rubidium dihydrogen phosphite [P21/c] was studied in ML-HSE06, where its predicted E_gap equals 7.84 eV.
Within ML-r2SCAN+rVV10, SiAs2 (2L) (remark: this method failed a lab check) is found to have an ideal work of separation of 0.291 J/m2.
The (100) surface of PbBi6O12 [P1] (from the bulk band edges) was studied in ML-r2SCAN, where its E_vac − E_VBM equals 5.21 eV.
Within ML-r2SCAN, GdCo9Si4 [I4/mcm] is found to have a room-temperature resistivity of 63 micro-ohm cm.
A Ta self-interstitial (Ta_i) in aluminum tantalate [Pnc2] was studied in ML-DD-RSH-CAM (remark: further charges may be stable), where its acceptor ionization energy (-/0) equals 5.53 eV.
Within ML-r2SCAN on a learned potential's paths, Rh migration by the interstitial mechanism in Sc14RhS4N3 [P21/m] (path: the easiest) is found to have a diffusion barrier of 1.15 eV.
Sr-site Cd (Cd_Sr) in double perovskite O6SbSr2Y was studied in ML-DD-RSH-CAM (remark: further charges may be stable), where its acceptor ionization energy (-/0) equals 5.94 eV.
Within ML-r2SCAN, H2Se2TmY [P63/mmc] (at T = 300 K) is found to have a κ_lat without phonon-isotope scattering of 13.3 W/m-K.
Within ML-HSE06, CdCu4Ge2S8Zn [P-42m] is found to have a predicted E_gap of 1.61 eV.
O9V2Zr2 [Cmce] was studied in ML-r2SCAN+rVV10, where its predicted E_gap equals 2.98 eV.
Within ML-HSE06 on a learned potential's paths, Cr vacancy (V_Cr) diffusion in Cr2SSe2 [C2/c] (ion charge: 2, path: the easiest) is found to have a diffusion barrier of 1.67 eV.
Within ML-r2SCAN+rVV10, amorphous zirconium-boron-sulfur (52 at.% Zr, 9 at.% B and 39 at.% S) (remark: a learned potential made the glass) is found to have a formation energy of -1.26 eV/atom.
Within ML-r2SCAN, Ca5Ga6O14 [Cmc21] is found to have a compression modulus of 104 GPa.
Within ML-r2SCAN, AgTi5 [P4/mmm] is found to have a free-carrier plasma frequency of 2.90 eV.
Within ML-r2SCAN+rVV10, spinel MgSc2S4(100) on top of orthorhombic SrCO3(001), fit 3 (remark: this method failed a lab check) is found to have a work of separation W_sep of 0.73 J/m2.
SrScMnInS4 [Cmc21] was studied in ML-HSE06, where its εs equals 21.9.
Within ML-HSE06, O5ReY [Cmcm] is found to have a predicted E_gap of 3.57 eV.
In6NZr10 [P4/mmm] was studied in ML-r2SCAN, where its compression modulus equals 108 GPa.
amorphous La53Al47 oxide was studied in ML-r2SCAN (remark: a learned potential made the glass), where its formation energy equals -3.40 eV/atom.
Within ML-HSE06, amorphous Sc38Si28Al19Mg15 oxynitride with 26% N (remark: a learned potential made the glass) is found to have a predicted band gap including tail states of 4.15 eV.
Within ML-r2SCAN, LaY7Hf32 [I4/m] is found to have a ΔEf of 0.09 eV/atom.
AgErGa2InSe6 [P212121] was studied in ML-r2SCAN, where its me* equals 1.03 m_0.
Ti5Si3 on ZnS(001) was studied in ML-r2SCAN, where its interfacial energy per unit area (γ_int) equals 0.24 J/m2.
Within ML-r2SCAN, amorphous cobalt-tantalum-boron (35 at.% Co, 24 at.% Ta and 41 at.% B) (remark: a learned potential made the glass; the modulus is about 15% above a fully relaxed glass's) is found to have a tensile modulus of 249 GPa.
Ge-site Sb (Sb_Ge) in GePdS3 [C2/m] was studied in ML-HSE06 (remark: further charges may be stable), where its (0/+) donor level above the valence band equals 1.46 eV.
Within ML-G0W0 with spin-orbit coupling, Ba10Bi2N6Ti [R-3] is found to have a predicted E_gap of 1.21 eV.
Within ML-r2SCAN, GeO8Zr3 [I-42m] is found to have a r2SCAN high-frequency relative permittivity of 4.79.
The (221) surface of TiTc2Mg [Fm-3m] was studied in ML-r2SCAN, where its work function φ equals 3.84 eV.
CsCuPSe2Te [P21/c] was studied in ML-r2SCAN+rVV10, where its modulus of rigidity (G) equals 8.1 GPa.
Within ML-r2SCAN+rVV10, R-3m PdCoO2(0001) on P63/mmc BN(0001) (remark: this method failed a lab check) is found to have a work of separation W_sep of 1.06 J/m2.
Within ML-RPBE, the (100) facet of NaCl-type plutonium arsenide is found to have an Ead of H using RPBE of 0.40 eV.
Within ML-r2SCAN+rVV10, bilayer TiSeTe (remark: this method failed a lab check) is found to have an ideal work of separation of 0.338 J/m2.